- CrSi₆PdS₃ in #123: ML-r²SCAN stiffness matrix element C12 57 GPa
- Sr7Ca8Co28Sn8 in F-43m: ML-r²SCAN stiffness matrix element C12 45 GPa
- Ba6Ca3Th6Ga3Sn2 in P1: ML-r²SCAN stiffness matrix element C12 19 GPa
- Y4GeGa3 in R-3m: ML-r²SCAN stiffness matrix element C12 50 GPa
- Ba₅Pd₂ in #15: ML-r²SCAN stiffness matrix element C12 11 GPa
- CuFeON in #129: ML-r²SCAN stiffness matrix element C12 123 GPa
- ScSn₄Ru₅ in #164: ML-r²SCAN stiffness matrix element C12 128 GPa
- In₂Mo₄O₁₅ in #45: ML-r²SCAN stiffness matrix element C12 42 GPa